Estimated by a model fitted to DFT

| Formula | Space group | Case | Method | Remark | (1+/0) defect level above the top of the valence band [eV] |
|---|---|---|---|---|---|
| monoclinic ZrO2 | P21/c, monoclinic | (Ca_Zr + Cu_i) complex | surrogate hybrid DFT (HSE06) | shallow levels aren't counted | 0.94 |